Sn2PPb2ClO7 [P-1] was studied in ML-DFT-r2SCAN, where its static relative permittivity equals 22.3. Within ML-DFT-r2SCAN, rhombohedral YBiLu2B4O12 (01-18) [R-3, No. 148] is found to have an E_vac − E_VBM of 6.15 eV. The (010) surface of Na5PaS5 [C2/m] was studied in ML-DFT-r2SCAN, where its r2SCAN E_ad(HCOO) equals -1.13 eV. Within ML-DFT-r2SCAN, a single gallium impurity atom in rhodium (Rh) is found to have a solution energy relative to the elemental solute of -1.23 eV. glassy Ge17As8Sb4Se16S55 was studied in ML-r²SCAN+D3 (remark: a learned potential made the glass), where its estimated band gap excluding tail states equals 2.16 eV. trigonal La2O3(01-11) covered by orthorhombic Co2Si(101), coincidence cell 3 was studied in ML-r²SCAN+rVV10 with HSE06 band edges (remark: this method failed a lab check), where its Φ_Bn equals 2.11 eV. Within ML-DFT-r2SCAN, tetragonal Au2Sn4Ag2YBa [P4_2/mmc, No. 131] is found to have a shear modulus of 24.7 GPa. Within ML-DFT-r2SCAN, Ho3AlSnS7 [P63] is found to have a B_0 of 56 GPa. a-Sc69Zr25Ta6 was studied in ML-DFT-r2SCAN (remark: a learned potential made the glass), where its density (d) equals 4.59 g cm⁻³. Within ML-r²SCAN+U, Fe3Sb7O14Br2 [C222] is found to have a heat of formation of -1.45 eV per atom. the AlGaSb2(110)–V2Ga5 interface was studied in ML-r²SCAN with HSE06 band edges (remark: this method failed a lab check), where its Φ_Bn equals 0.48 eV. Ag7ZnGa7TcTe4S12 [P1] was studied in ML-DFT-r2SCAN, where its heat of formation equals -0.50 eV per atom.